monoclinic BiSn₂Sr₃Ba₃SbO₈ [Cm] by ML-r2SCAN => estimated band gap 0.64 eV
orthorhombic MgCu₂SiSe₂S₂ [Fmm2] by ML-r2SCAN => enthalpy of formation -0.73 eV atom⁻¹
Na3TaO4 [C2/c], Na and Ta on each other's sites, charge: 0 by ML-r2SCAN => site-exchange energy for two neighboring atoms 2.49 eV
Rb2Zn2SbAs [P-6m2] by ML-HSE06 => estimated band gap 0.65 eV